Task: estimate the ML-HSE06 result for Ag2HfF6 [P-62m].
Answer: ε_inf 2.76

Task: estimate the ML-HSE06 result for Zn4O3S [I-42m].
Answer: ε_inf 4.31

Task: estimate the ML-r2SCAN result for C₆H₄O₂N₂ [P-1].
Answer: ε_inf 3.16

Q: What does ML-PBE0 give for CaSr₇Ga₄Sb₄O₂₄ [P3m1]?
A: The ε_inf is 3.75.

Q: What does ML-r²SCAN+U and HSE06 give for Rb₂CaMnO₄ [P2₁/m]?
A: The ε_inf is 3.16.

Q: What does ML-HSE06 give for NaNi(SO₄)F [C2/c]?
A: The ε_inf is 2.52.

Task: estimate the ML-HSE06 result for Fr2Na2Tl2HgF14 [Fm-3m].
Answer: ε_inf 2.45

Task: estimate the ML-HSE06 result for BaCo2GeS4 [P3121].
Answer: ε_inf 7.27